Estimated by a model fitted to DFT

When the W_Y substitutional defect as a nearest neighbour of a single Ca atom replacing Y in cubic Y2O3 (Ia-3) is calculated with estimated HSE06, the binding energy (positive if they attract) (Ca_Y(-1) + W_Y(-1) → Ca_Y–W_Y(-2)) is -0.09 eV.